ML estimates for known or invented materials (not calculations)

With ML-HSE06, we obtain for amorphous Si49Ta34Y13Sc4 oxynitride with 40% N (remark: a learned potential made the glass) a predicted E$_g$ including tail states of 3.52 eV.
Calculations on tetragonal Y$_8$Al$_3$Ge$_9$Pt$_5$Rh$_{13}$ (No. 115) with ML-r2SCAN yield a plasma frequency of 3.13 eV.
With ML-r²SCAN+rVV10, we obtain for a TaN(10$\bar{1}$0) (P$\bar{6}$m2)/cubic ZnSe(110) stack (remark: this method failed a lab check) an ideal work of separation of 0.33 J m⁻².
With ML-r²SCAN and r²SCAN+rVV10, we obtain for LiMg4Au3Al4O12 (C2/m) a high-frequency dielectric constant of 5.00.
With ML-r²SCAN+rVV10, we obtain for CuZn(110) deposited on Ta-terminated Ta$_2$AlC(0001) (remark: this method failed a lab check) an ideal work of separation of 4.20 J m⁻².
With ML-r2SCAN, we obtain for cubic NiBiBe$_6$ (No. 225) a rigidity modulus of 43.4 GPa.
With ML-r2SCAN, we obtain for a (101)-oriented surface of CoGeRu2O6 (C2/c) a work function Φ of 5.13 eV.
With ML-r2SCAN, we obtain for the a-SiO$_2$/a-HfO$_2$ heterostructure with a ternary oxide interlayer of 50 cation% Ga and 50 cation% P (remark: a learned potential made the glass; this method failed a lab check; the HfO2 is largely crystalline) a threshold voltage shift of -0.156 V.
With ML-r²SCAN with HSE06 band edges, we obtain for Zr$_3$In on Ge(111) (remark: this method failed a lab check) an n-type barrier height of 0.46 eV.
With ML-r²SCAN+rVV10 with HSE06 band edges, we obtain for single-layer PtTe$_2$ on a VS$_2$ electrode (remark: this method failed a lab check) an n-type barrier height of 0.91 eV.
With ML-r²SCAN+rVV10 with HSE06 band edges, we obtain for P31c Si3N4(10-10) on P-3m1 BaMg2Bi2(0001) a band offset VBM(film) − VBM(substrate) of -2.78 eV.
Calculations on a cubic MgAu(110)/orthorhombic ScGe$_2$(010) stack, lattice match 2 with ML-r²SCAN+rVV10 (remark: this method failed a lab check) yield an ideal work of separation of 2.13 J m⁻².
Calculations on monoclinic Ta$_2$OF$_4$ (No. 15) with ML-r²SCAN+U yield a m$_h$* of 4.4 m_0.
Calculations on LaScO3/K0.5Ag0.5TaO3 on SrTiO3(001) with an ML model of a dielectric-dependent hybrid with spin–orbit coupling (remark: this method failed a lab check) yield a band offset CBM(second layer) − CBM(first layer) of -2.55 eV.
With ML-r2SCAN, we obtain for a neutral S vacancy (VS) in orthorhombic Mn$_5$S$_3$ (No. 55) (under sulfur-rich conditions) an E$_{form}$ of 2.80 eV.
Calculations on hexagonal ordered Ba$_3$Sr$_{1.5}$Ca$_{3.5}$La$_7$ (No. 187) with ML-r2SCAN yield a B$_0$ of 16.7 GPa.